Surrogate-model predictions

With surrogate DFT-HSE06, we obtain for a Fe_La-Si_La pair in A-lanthanum oxide a binding energy (positive if bound) for Fermi energy at mid-gap of 0.28 eV.
Calculations on a V_Si-Niᵢ pair in diamond cubic silicon [Fd-3m] with estimated DFT-HSE06 yield a binding energy (positive if bound) for Fermi energy at the valence band edge of 1.2 eV.
With estimated DFT-HSE06, we obtain for Mn on Y's site next to Te on O's site in C-type Y2O3 (remark: shallow levels aren't counted) a charge-state transition level (+1/0) referenced to the VBM of 1.92 eV.
With estimated DFT-HSE06, we obtain for an Al_Hf-Naᵢ pair in hafnium oxide [Pca2₁] (remark: shallow levels aren't counted) a charge-state transition level (+1/0) referenced to the VBM of 0.68 eV.
With ML-estimated DFT-HSE06, we obtain for a Mo_Ga-Ti_Ga pair in β-gallium oxide [C2/m] a binding energy (positive if bound) for Mo_Ga⁺² + Ti_Ga⁺¹ -> (Mo_Ga–Ti_Ga)⁺³ of -0.69 eV.
Calculations on Ge on Al's site next to interstitial K in alpha-Al2O3 [R-3c] with ML-predicted DFT-HSE06 (remark: shallow levels aren't counted) yield a charge-state transition level (0/-2) under the CBM of 0.99 eV.
Calculations on Co diffusing interstitially in silicon carbide [F-43m] (3C, q = +1) with ML-estimated DFT-r2SCAN yield a migration barrier of 2.77 eV.
Calculations on a Mn_Zr-Nᵢ pair in baddeleyite (zirconia) with ML-DFT-HSE06 (remark: shallow levels aren't counted) yield a charge-state transition level (+1/0) referenced to the VBM of 2.14 eV.